{"compound": "As(0001)/monolayer Bi2Te3", "method": "ML-r²SCAN+rVV10", "work of separation without relaxation [J/m2]": 0.28}